A fitted model's guesses for known or invented materials (not simulated directly)

AlAs0.3125Sb0.6875/Al0.4375Ga0.5625Sb on GaAs(001) was studied in ML-HSE06 + SOC, where its estimated energy gap of AlAs0.3125Sb0.6875 equals 0.94 eV.
the interface of Al0.6875Ga0.3125As0.375Sb0.625 with In0.0625Al0.9375As0.625Sb0.375 grown on GaSb(001) was studied in ML-HSE06 + SOC, where its estimated energy gap of Al0.6875Ga0.3125As0.375Sb0.625 equals 1.21 eV.
Within ML-HSE06 + SOC, the interface of AlAsSb (Sb content 93.75%) with GaAs grown on In0.75Al0.25As(110) is found to have an estimated energy gap of AlAs0.0625Sb0.9375 of 1.05 eV.
the interface of In0.375Al0.625P0.9375Sb0.0625 with SiGe (Ge content 40.625%) grown on GaAs(110) was studied in ML-HSE06 + SOC, where its estimated energy gap of In0.375Al0.625P0.9375Sb0.0625 equals 1.86 eV.
Within ML-HSE06 + SOC, the interface of MgSSe (Se content 37.5%) with Al0.75Ga0.25As0.75Sb0.25 grown on GaAs(001) is found to have an estimated energy gap of MgS0.625Se0.375 of 3.77 eV.
the interface of In0.4375Ga0.5625As0.6875P0.3125 with In0.25Al0.75As0.6875Sb0.3125 grown on InP(001) was studied in ML-HSE06 + SOC, where its estimated energy gap of In0.4375Ga0.5625As0.6875P0.3125 equals 0.86 eV.
Within ML-HSE06 + SOC, the interface of AlGaSb (Al content 12.5%) with In0.75Al0.25P0.3125Sb0.6875 grown on In0.7Al0.3As(001) is found to have an estimated energy gap of Al0.125Ga0.875Sb of 0.77 eV.
the interface of GaP with GaAsP (P content 62.5%) grown on AlAs0.77Sb0.23(110) was studied in ML-HSE06 + SOC, where its estimated energy gap of GaP equals 1.06 eV.
Within ML-HSE06 + SOC, the interface of InGaAs (In content 37.5%) with AlGaAs (Al content 87.5%) grown on AlAs0.6875P0.3125(001) is found to have an estimated energy gap of In0.375Ga0.625As of 0.84 eV.
Within ML-HSE06 + SOC, the interface of InAsP (P content 37.5%) with GaSb grown on InP(001) is found to have an estimated energy gap of InAs0.625P0.375 of 0.69 eV.
In0.5Ga0.5P/In0.875Ga0.125P on GaAs(001) was studied in ML-HSE06 + SOC, where its estimated energy gap of In0.5Ga0.5P equals 1.94 eV.
Within ML-HSE06 + SOC, the interface of In0.5Al0.125Ga0.375As with In0.1875Al0.8125As0.75Sb0.25 grown on InP(001) is found to have an estimated energy gap of In0.5Al0.125Ga0.375As of 0.82 eV.
Within ML-HSE06 + SOC, the interface of AlAsP (P content 12.5%) with In0.0625Al0.5Ga0.4375As0.375Sb0.625 grown on InP(001) is found to have an estimated energy gap of AlAs0.875P0.125 of 1.60 eV.
Within ML-HSE06 + SOC, the interface of GaP with In0.5Al0.0625Ga0.4375As grown on InP(001) is found to have an estimated energy gap of GaP of 0.78 eV.
In0.875Ga0.125As/Zn0.8125Cd0.1875Te on InAs(001) was studied in ML-HSE06 + SOC, where its estimated energy gap of In0.875Ga0.125As equals 0.277 eV.
the interface of AlAsP (P content 87.5%) with InAsP (P content 18.75%) grown on Ge(110) was studied in ML-HSE06 + SOC, where its estimated energy gap of AlAs0.125P0.875 equals 1.98 eV.